crystal, space group, system, theory, surface energy [J/m²]
tetragonal ZrInAl2, I4/mmm, (101) slab, ML-r²SCAN, 1.40